{"formula": "As2La12O3Sb6Se", "sg": "Amm2, #38", "xc": "ML-r2SCAN+rVV10", "estimated electronic band gap [eV]": 0.00}
{"formula": "Sc3Be on amorphous Al2O3", "xc": "ML-r²SCAN", "remark": "a learned potential made the glass; this method failed a lab check", "EWF [eV]": 3.46}